Surrogate-model predictions

compound; functional; remark; work per unit area to separate the interface into two free surfaces [J/m²]
HfTe2(0001)/NaCl(110) stack; surrogate r²SCAN+rVV10; this method failed a lab check: work of separation; 0.2
Ni3Ge(110)/Ba3MgNb2O9(11-20) stack; surrogate r²SCAN+rVV10; this method failed a lab check: work of separation; 1.5
As2Se3(010)/PdSe2(001) stack; surrogate r²SCAN+rVV10; -; 0.3
PdGe(101)/YZn(100) stack; surrogate r²SCAN+rVV10; -; 3.1
LaGa2(0001)/InN(0001)A stack; surrogate r²SCAN+rVV10; this method failed a lab check: work of separation; 2.8
ZrGe(001)/CoGa(111) stack; surrogate r²SCAN+rVV10; -; 4
P63/mmc TiSe(10-10) on I4/mcm Ir3Si(110); surrogate r²SCAN+rVV10; -; 3.8
P-4m2 AlInP2(100) [zincblende (110)] on P42/ncm AuBr(001); surrogate r²SCAN+rVV10; -; 0.2
Ti5Si4(100)/Ta5B6(010) stack; surrogate r²SCAN+rVV10; -; 4.6
Ti3AlC2(0001)/NbGa3(112) stack; surrogate r²SCAN+rVV10; -; 3.9
Fm-3m Al(111) on P-3m1 Sc2C(10-10); surrogate r²SCAN+rVV10; -; 2.3
P63/mmc CuAlO2(10-10) on I4/mmm K2MgH4(001); surrogate r²SCAN+rVV10; -; 0.4
P63/mmc Nb2GaC(0001) on Fm-3m Yb(111); surrogate r²SCAN+rVV10; -; 2.7
MnTiO3(0001)/B(10-11) stack; surrogate r²SCAN+rVV10; -; 2.9
Fm-3m Mg2Ge(110) on Fd-3m Si(110); surrogate r²SCAN+rVV10; -; 1.9
SrPd5(0001)/NbB2(0001) stack; surrogate r²SCAN+rVV10; -; 5.3